Learned estimates of DFT results for materials that may not exist.

YMgSi2 (P21/m), (210) surface / ML-r2SCAN / work function Φ: 3.95 eV
Hf$_{2}$Ge$_{9}$Tc(010) (Pmm2, #25) / ML-r2SCAN / surface energy σ: 1.05 J/m2